Sr-Ir-Al compound SrIrAl3 in Imma by ML-r2SCAN => resistivity–mean free path product (ρλ) 51.5 ×10⁻¹⁶ Ω m²
Cu-Ir-Sn compound Cu3IrSn in P213 by ML-r2SCAN => resistivity–mean free path product (ρλ) 19.3 ×10⁻¹⁶ Ω m²
La-Ni-Mg compound LaNiMg2 in R-3m by ML-r2SCAN => resistivity–mean free path product (ρλ) 17.8 ×10⁻¹⁶ Ω m²
ordered Ti0.5Hf0.5Pt3 in P4/mmm by ML-r2SCAN => resistivity–mean free path product (ρλ) 62.5 ×10⁻¹⁶ Ω m²